Calculated results with some random noise added

approximate HSE06 predicts that hafnium at an aluminum site next to a missing oxygen atom in θ-Al2O3 has a binding energy of the 0 complex of 0.9 eV.